Calculated results with some random noise added

Crystal; Case; Method; Eb for (Si_Hf–Zr_Hf)′ formed from Si_Hf′ + Zr_Hf× (> 0 is attractive) [eV]
monoclinic hafnium oxide; Si dopant on a Hf site adjacent to a Zr dopant on a Hf site; approximate HSE; -0.05